Estimates for ideal, clean interfaces

ML-predicted r2SCAN+rVV10 gives CdTe (100) on a Na2HgO2 (001) substrate a W_sep of 0.37 J/m2.

ML-predicted r2SCAN+rVV10 gives P-6m2 MoP(10-11) on P-3m1 PtTe2(0001) a W_sep of 1.46 J/m2.

ML-predicted r2SCAN+rVV10 gives Li(110) on NiSi(011) (MnP structure) (remark: this method has passed no lab check, and failed one on pairs that react) a W_sep of 2.6 J/m2.

ML-predicted r2SCAN+rVV10 predicts that Pnma MoO3(100) on P21/m ZrS3(001) has a W_sep of 0.21 J/m2.

ML-predicted r2SCAN+rVV10 gives P63/mmc NiAs(10-10) on P-3m1 Pr2O2S(0001) (remark: this method failed a lab check: work of separation) a W_sep of 0.73 J/m2.

ML-predicted r2SCAN+rVV10 gives VH2 (111) on a Ni3N (0001) substrate a W_sep of 3.45 J/m2.

ML-predicted r2SCAN+rVV10 gives YAg (100) on an YZn (100) substrate a W_sep of 3.14 J/m2.

ML-predicted r2SCAN+rVV10 predicts that HfSi (110) on a Pd4S (100) substrate has a W_sep of 4.02 J/m2.

ML-predicted r2SCAN+rVV10 gives Pt2Si3 (0001) on a Ho (10-11) substrate a W_sep of 3.56 J/m2.

ML-predicted r2SCAN+rVV10 predicts that Al3Sc(111) on IrO2(101) (rutile structure) (remark: this method has passed no lab check, and failed one on pairs that react) has a W_sep of 4.79 J/m2.

ML-predicted r2SCAN+rVV10 gives PbI2 (0001) [4H polytype] on a Li2S (111) substrate a W_sep of 0.2 J/m2.

ML-predicted r2SCAN+rVV10 gives TaO2 (100) on a LaNbO4 (010) substrate (remark: this method failed a lab check: work of separation) a W_sep of 0.54 J/m2.

ML-predicted r2SCAN+rVV10 gives I4/mmm MoSi2(001) on P6/mmm LaCu2(10-10) a W_sep of 3.24 J/m2.

ML-predicted r2SCAN+rVV10 gives NbAs (001) on a cubic CdSe (110) substrate (remark: this method failed a lab check: work of separation) a W_sep of 2.11 J/m2.

ML-predicted r2SCAN+rVV10 predicts that YB4 (001) on a LiOH (001) substrate (remark: this method failed a lab check: work of separation) has a W_sep of 2.35 J/m2.

ML-predicted r2SCAN+rVV10 gives Nb2AlC (0001) on a LaInO3 (100) substrate (remark: this method failed a lab check: work of separation) a W_sep of 3.33 J/m2.